Task: estimate the ML-r²SCAN+D3 result for Al7Sb30Se47S16 glass (remark: a learned potential made the glass).
Answer: formation energy per atom -0.29 eV per atom

Q: What does ML-r2SCAN give for (SiO2)0.675(Ta2O5)0.272(Sc2O3)0.053 glass (remark: a learned potential made the glass)?
A: The formation energy per atom is -2.98 eV per atom.